MgSnN₂ (space group #26) by ML-DFT (r2SCAN) -> ε_elec from r2SCAN 5.50
(210) CsPdSn surface (space group #62) by ML-r2SCAN+rVV10 -> work function φ 2.61 eV
chalcopyrite CuInTe₂, Cr replacing In by ML-r2SCAN+rVV10 with HSE06 band edges (remark: further charges may be stable) -> (+1/0) thermodynamic transition level above the valence band edge 0.06 eV
ordered Mg₀.₂₅Cd₀.₅Zn₀.₂₅Te (space group #82), Al replacing Zn by ML-hybrid DFT (HSE06) (remark: further charges may be stable) -> (+1/0) thermodynamic transition level above the valence band edge 2.15 eV
(101̄1) YbAuBi surface (space group #186) by an ML model of the study of adsorption in HSE06+D4 (starting from r2SCAN's structures) -> adsorption energy ΔE_N calculated with HSE06+D4 0.53 eV
melt-quenched amorphous Zn₀.₆₂Ga₀.₂₂Si₀.₁₆O₁.₂₇ by ML-r2SCAN+rVV10 (remark: a learned potential made the glass) -> mass per unit volume 4.81 g/cm3
WIr/InP (100) by ML-DFT (r2SCAN) -> areal energy density of the interface 0.86 J m⁻²
Sc₆Ge₂SbTe₃ (space group #12) by ML-DFT (r2SCAN) -> predicted VBM–CBM gap 0.00 eV
(010) Hf₇TcO₁₆ surface (space group #2) by ML-r2SCAN+rVV10 -> γ_surf 1.72 J m⁻²
HfCo2In5 (space group I4/mmm) by ML-DFT (r2SCAN) -> modulus of elasticity in shear 51 GPa
melt-quenched amorphous Ga₀.₃₆Ge₀.₂₃Te₀.₂₃Zn₀.₁₈O₁.₆₄ by ML-r2SCAN+rVV10 (remark: a learned potential made the glass) -> mass per unit volume 5.02 g/cm3
K₂HfCl₆ (space group #38) by ML-r2SCAN+U (remark: without LO-TO splitting) -> maximum zone-center phonon frequency (no LO-TO splitting) 329 1/cm
Ca₂P₂S₆ (space group #14), Br replacing S, growth conditions giving the lowest defect formation energy by ML-r2SCAN with HSE06 band edges (remark: further charges may be stable) -> formation energy ΔEf with the Fermi level at the center of the bandgap 1.61 eV
Y₆SbP₅ (space group #12) by ML-DFT (r2SCAN) -> incompressibility 85 GPa
Ti₂SiSb₃ (space group #115) by ML-r2SCAN, quasi-harmonic to first order -> mean linear thermal expansion coefficient at 300 K from r2SCAN 11.2 ppm/°C
Ho₃Cr₅HgSe₁₁ (space group #166) by ML-DFT (r2SCAN) (remark: 4f levels left out) -> predicted VBM–CBM gap 0.00 eV
HfTiInW (space group #164) by ML-DFT (r2SCAN) -> predicted VBM–CBM gap 0.00 eV
melt-quenched amorphous Ge₁₅Sb₁₀Se₁₂Te₆₃ by ML-r2SCAN+D3 (remark: a learned potential made the glass) -> predicted band gap excluding tail states 1.01 eV
melt-quenched amorphous Si₀.₈₆Y₀.₁Sr₀.₀₄O₁.₉₁ by ML-hybrid DFT (HSE06) (remark: a learned potential made the glass) -> predicted Eg including tail states 5.92 eV
GaS (space group Pnnm) by ML-r2SCANh (remark: without LO-TO splitting) -> maximum zone-center phonon frequency (no LO-TO splitting) 391 1/cm
CuGa₂AsSe₂ (space group #119), Co replacing Ga by ML-hybrid DFT (HSE06) (remark: further charges may be stable) -> (+1/0) thermodynamic transition level above the valence band edge 0.01 eV
Sr3In2P4 (space group Pnnm), La on Sr's site, in the growth that favours it most by ML-r2SCAN+rVV10 with HSE06 band edges (remark: further charges may be stable) -> formation energy ΔEf with the Fermi level at the center of the bandgap 0.14 eV
melt-quenched amorphous As₁₆S₆Te₇₈ by an ML model of a learned potential -> density (d) 5.56 g/cm3
Zr9Zn2GaW2C5 (space group Cmm2) by ML-DFT (r2SCAN) -> ΔHf -0.64 eV per atom
Mg₇PoO₄ (space group #5) by ML-DFT (r2SCAN) -> ΔHf -1.91 eV per atom
ZnTiSiO₅ (space group #9) by ML-DFT (r2SCAN) -> hole effective mass 3.3 m0
elpasolite Cs₂NaErCl₆, Ho replacing Na by ML-hybrid DFT (HSE06) (remark: further charges may be stable; 4f levels left out) -> (0/-1) thermodynamic transition level above the valence band edge 6.69 eV
NiFe₂O₄ (space group #227), Fe/Ni site exchange, charge: 0 by ML-r2SCAN+U -> ΔE for site exchange of a nearby atom pair 0.57 eV
a-Zr₀.₉Fe₀.₁ (density 2.439 g/cm³) by ML-r2SCAN+rVV10 (remark: a learned potential made the glass) -> energy of formation from the elements 0.21 eV per atom
Y₃Au₃Sb₄ (space group #220), H interstitial by ML-r2SCAN with HSE06 band edges (remark: further charges may be stable) -> (+1/0) thermodynamic transition level above the valence band edge 0.91 eV
Ca₂Ru₂C₃ (space group #14) by ML-DFT (r2SCAN) -> ΔHf -0.14 eV per atom
CsPaO₃ (space group #221) by ML-DFT (PBEsol) -> modulus of elasticity in shear 70 GPa